Approximate values from a learned model:

Al5 Ga3 In9 N17 [Pm], Si-for-Al substitution / an ML model of the study of a defect (r2SCAN, against HSE06's band edges, with one trapped carrier's self-interaction removed) (remark: further charges may be stable) / E_form (mid-gap Fermi level, growth conditions favoring the defect): -0.72 eV
Al2 Cu3 Ga1 Se6 [C2], Mg-for-Cu substitution, growth conditions giving the lowest defect formation energy / ML-r2SCAN with HSE06 band edges (remark: further charges may be stable) / defect formation energy at mid-gap: 0.60 eV
cadmium selenide [P6₃mc], Cu interstitial / an ML model of the study of a defect (r2SCAN, against HSE06's band edges) (remark: further charges may be stable) / E_form (mid-gap Fermi level, growth conditions favoring the defect): 0.57 eV
O14 Pt4 Sm3 Y1 [R-3m], Ca-for-Sm substitution / an ML model of the study of a defect (r2SCAN+rVV10, against HSE06's band edges) (remark: further charges may be stable) / E_form (mid-gap Fermi level, growth conditions favoring the defect): -0.21 eV
Ac1 Cs1 Mo2 O8 [P-3m1], Cs vacancy, growth conditions giving the lowest defect formation energy / ML-r2SCAN with HSE06 band edges (remark: further charges may be stable) / defect formation energy at mid-gap: 0.85 eV
polar orthorhombic zirconia, Mg interstitial / an ML model of the study of a defect (r2SCAN, against HSE06's band edges, with one trapped carrier's self-interaction removed) (remark: further charges may be stable) / E_form (mid-gap Fermi level, growth conditions favoring the defect): 0.72 eV
ordered CdTe₀.₂₅S₀.₇₅ [Pmn2₁], S vacancy, growth conditions giving the lowest defect formation energy / ML-r2SCAN+rVV10 with HSE06 band edges (remark: further charges may be stable) / defect formation energy at mid-gap: 1.27 eV
Cu2CdSiTeSe3 [Cc], interstitial H, in the growth that favours it most / ML-r2SCAN with HSE06 band edges (remark: further charges may be stable) / defect formation energy at mid-gap: 1.70 eV
Ge1 Pt3 Se5 [Pnma], Li-for-Ge substitution, growth conditions giving the lowest defect formation energy / ML-r2SCAN+rVV10 with HSE06 band edges (remark: further charges may be stable) / defect formation energy at mid-gap: 0.86 eV
lepidocrocite-type vanadium oxyhydroxide [Cmc2₁], Sc-for-H substitution, growth conditions giving the lowest defect formation energy / ML-r2SCAN with HSE06 band edges (remark: further charges may be stable) / defect formation energy at mid-gap: 2.55 eV
GaN [P63mc], Co on Ga's site, in the growth that favours it most / ML-r2SCAN with HSE06 band edges (remark: further charges may be stable) / defect formation energy at mid-gap: 2.38 eV
C1 Cl1 N2 Sm1 [P2₁/m], C on the N site, growth conditions giving the lowest defect formation energy / ML-r2SCAN with HSE06 band edges (remark: further charges may be stable) / defect formation energy at mid-gap: 1.89 eV
BaCu2GeS4 [P3121], Sb on Ge's site, in the growth that favours it most / ML-r2SCAN with HSE06 band edges (remark: further charges may be stable) / defect formation energy at mid-gap: 1.19 eV
Al4 Ba1 Nd2 S12 Si1 [Pm], P-for-Si substitution, growth conditions giving the lowest defect formation energy / ML-r2SCAN with HSE06 band edges (remark: further charges may be stable) / defect formation energy at mid-gap: 0.49 eV
La1 Sb1 Sr1 Te1 [R3m], Zr-for-La substitution, growth conditions giving the lowest defect formation energy / ML-r2SCAN+rVV10 with HSE06 band edges (remark: further charges may be stable) / defect formation energy at mid-gap: 0.62 eV
phosphorus [Cmce], H interstitial, growth conditions giving the lowest defect formation energy / ML-r2SCAN+rVV10 with HSE06 band edges (remark: further charges may be stable) / defect formation energy at mid-gap: 1.69 eV
CaTe3O8 [C2/c], N on O's site, in the growth that favours it most / ML-r2SCAN with HSE06 band edges (remark: further charges may be stable) / defect formation energy at mid-gap: 3.78 eV
GeAsSe [Pnna], O on Se's site, in the growth that favours it most / ML-r2SCAN+rVV10 with HSE06 band edges (remark: further charges may be stable) / defect formation energy at mid-gap: 0.81 eV
Be1 Sc2 Te4 [Pnma], Te interstitial, growth conditions giving the lowest defect formation energy / ML-r2SCAN+rVV10 with HSE06 band edges (remark: further charges may be stable) / defect formation energy at mid-gap: 2.06 eV
barium orthogermanate [Fddd], Ba interstitial, growth conditions giving the lowest defect formation energy / ML-r2SCAN with HSE06 band edges (remark: further charges may be stable) / defect formation energy at mid-gap: 2.34 eV
ordered InAs₀.₂₅P₀.₇₅ [Amm2], C-for-P substitution, growth conditions giving the lowest defect formation energy / ML-r2SCAN+rVV10 with HSE06 band edges (remark: further charges may be stable) / defect formation energy at mid-gap: 2.38 eV
Bi1 Ca2 La1 O6 [R-3], O vacancy, growth conditions giving the lowest defect formation energy / ML-r2SCAN with HSE06 band edges (remark: further charges may be stable) / defect formation energy at mid-gap: 1.37 eV
Ga5Co2Ir3Se5 [P4/m], Br on Se's site, in the growth that favours it most / ML-r2SCAN with HSE06 band edges (remark: further charges may be stable) / defect formation energy at mid-gap: 1.06 eV
YF3 [Pnma], interstitial Cu / an ML model of the study of a defect (r2SCAN, against HSE06's band edges) (remark: further charges may be stable) / E_form (mid-gap Fermi level, growth conditions favoring the defect): 3.51 eV
ordered InAs₀.₅P₀.₅ [P-4m2], Ni interstitial / an ML model of the study of a defect (r2SCAN+rVV10, against HSE06's band edges) (remark: further charges may be stable) / E_form (mid-gap Fermi level, growth conditions favoring the defect): 1.78 eV
GaTaO4 [Pbcn], interstitial Cd / an ML model of the study of a defect (r2SCAN, against HSE06's band edges, with one trapped carrier's self-interaction removed) (remark: further charges may be stable) / E_form (mid-gap Fermi level, growth conditions favoring the defect): 2.74 eV
Ga3 N4 Tl1 [P-43m], Ga interstitial, growth conditions giving the lowest defect formation energy / ML-r2SCAN+rVV10 with HSE06 band edges (remark: further charges may be stable) / defect formation energy at mid-gap: 4.08 eV
Cr1 Hf1 Mg1 O8 Sr2 [P1], Cr interstitial, growth conditions giving the lowest defect formation energy / ML-r2SCAN with HSE06 band edges (remark: further charges may be stable) / defect formation energy at mid-gap: 0.19 eV
ordered GaSb₀.₇₅As₀.₂₅ [P-43m], Zn interstitial / an ML model of the study of a defect (r2SCAN+rVV10, against HSE06's band edges) (remark: further charges may be stable) / E_form (mid-gap Fermi level, growth conditions favoring the defect): 1.66 eV
Ba1 Ga2 Ge2 O8 [P2₁/c], Sb-for-Ge substitution, growth conditions giving the lowest defect formation energy / ML-r2SCAN with HSE06 band edges (remark: further charges may be stable) / defect formation energy at mid-gap: 0.68 eV
Sb6AsPO12 [P21], interstitial As, in the growth that favours it most / ML-r2SCAN with HSE06 band edges (remark: further charges may be stable) / defect formation energy at mid-gap: 2.39 eV
Cu1 In1 S1 Se1 [Cc], Ga-for-In substitution, growth conditions giving the lowest defect formation energy / ML-r2SCAN with HSE06 band edges (remark: further charges may be stable) / defect formation energy at mid-gap: 0.07 eV